All values below are estimates from a machine-learned model of what the named method would give, not calculations or measurements. Some random noise has been added.

For the CuAu(101)/rock salt-type tantalum nitride (110) interface with 8.6 atoms of fluorine per square nanometre (remark: this method has passed no lab check, and failed one on pairs that react), the film-substrate work of separation (including relaxation, with the impurity remaining on the surface where it is more stable) expected from estimated r2SCAN+rVV10 is about 0.5 J/m^2.
Using estimated HSE06, we find that the binding energy of the complex for neutral defects (isolated defects minus complex) for interstitial Cl next to interstitial Fe in anatase TiO2 (I41/amd) is 3.1 eV.
In the estimated HSE06 description of Ni(Si)-N(i) in Si (elemental silicon), the binding energy (energy released on pairing) for neutral defects is 1.3 eV.
Estimated HSE06 total neutral-cluster binding energy for a monovacancy with one Ge and three Al substituted in its first shell in Si: 3.9 eV.
The interfacial segregation energy obtained with estimated r2SCAN for one platinum atom in an interstitial position at the interface of ruthenium on germanium(111) (remark: an idealized interface) is about -1.62 eV.
As for the nearest-neighbour configuration of the C_W substitutional defect and the ruthenium adatom in single-layer tungsten diselenide, the binding energy (drop in energy from two distant neutral defects to one neutral pair) with estimated HSE06 comes out at 5.19 eV.
In the case of one nitrogen atom in place of a host Si atom at the boundary between silicon(110) and a film of Ti₃Ir (remark: an idealized interface), the energy of segregation (dopant at the optimal interface site minus dopant in the semiconductor) from estimated r2SCAN is -1.74 eV.
For a system consisting of titanium aluminide (101) bonded to beryllium aluminate (101) with zirconium impurities at 7.1e14 cm⁻² in between (remark: this method failed a lab check: a work of adhesion's change between two substrates), the estimated r2SCAN+rVV10 relaxed work of adhesion is about 2.4 J/m^2.
Our estimated HSE06 estimate of the complex binding energy (neutral defects, energy released on pairing) for S on O's site next to interstitial Cu in β-Ga2O3 (C2/m) is about -0.85 eV.
Modelling tungsten(110) bonded to Ti-terminated pentatitanium trisilicide (0001) with boron at a dose of 1.0e15 cm^-2 in between (remark: this method has passed no lab check, and failed one on pairs that react) with estimated r2SCAN+rVV10, one finds that the relaxed work of separation (impurity left on the energetically preferred surface) is 5.19 J/m^2.
Note on the Cu-Ti pair (Cu_Ge–Tiᵢ) in α-quartz GeO₂: pairing energy for neutral pair from neutral constituents (energy released on pairing) with estimated HSE06 is about 6.20 eV.
For the segregation energy per dopant atom of substitutional gallium on the Si site placed at the PdGa (relaxed from COD 8103055)-on-silicon(110) interface (remark: an idealized interface), estimated r2SCAN yields -1.3 eV.
Entry for Sb on Ge's site next to interstitial Zr in diamond-cubic Ge (Fd-3m): estimated HSE06 binding energy for neutral defects (positive means attraction) = 0.1 eV.
The dopant segregation energy for an interface between ditungsten boride and germanium(110) containing tin at a site normally held by Ge (remark: an idealized interface), according to estimated r2SCAN, is 0.11 eV.
In this work, the binding energy (positive if they attract) (between neutral defects) for the Ni-B pair (Ni_Ge–B_Ge) in Ge at the estimated HSE06 level is 0.0 eV.
Based on estimated r2SCAN, the dopant segregation energy (best interface site relative to the semiconductor interior, negative if the interface is preferred) for tin on the Si sublattice sitting between the TiNi₂Ga film and the silicon(111) surface (remark: an idealized interface) is estimated at -0.3 eV.
